| formula | space group | functional | remark | result |
|---|---|---|---|---|
| Au₂Zn₃Al₃Mn₂ | Cmcm | ML-r²SCAN | - | reflectivity at the dip 54.4 % |
| a-Ta₂₆P₇₄ | - | ML-r²SCAN | a learned potential made the glass | mean nearest-neighbour bond distance 2.496 Å |
| P4132 Ta3Al2C(100) on Pm-3m LaAlO3(110) | - | ML-r²SCAN+rVV10 | - | interface dipole potential 0.91 eV |
| Sc₂ZnCa | C2 | ML-r²SCAN | - | fraction of daylight transmitted by a 10-nm-thick film 32.7 % |